ClSe2I2 (space group P-1)
functional: ML-HSE
estimated band gap: 1.53 eV

Bi3Tc3O11 (space group Pn-3), (100) surface
functional: ML-RPBE
adsorption energy of Cl by RPBE: -0.76 eV

C₁₁H₁₄Cl₃NO₃ (space group P2₁)
functional: ML-r²SCAN+rVV10
estimated band gap: 4.10 eV

AsBaCaGaN₄ (space group I4̄)
functional: ML-HSE
formation energy: -0.52 eV per atom